Crystal & Symmetry & Theory & Drude plasma energy ħΩ_p [eV] \\
\hline
Sc3TaSb2S3 & Cc & ML-r2SCAN & 1.97 \\
Zn5Ru & P-62m & ML-r2SCAN & 5.13 \\